| compound | theory | remark | Schottky barrier Φ_n [eV] |
|---|---|---|---|
| hexagonal Ta2GaC(0001) on a monoclinic SrAl4O7(100) substrate | ML-r²SCAN+rVV10 with HSE06 band edges | this method failed a lab check | 1.31 |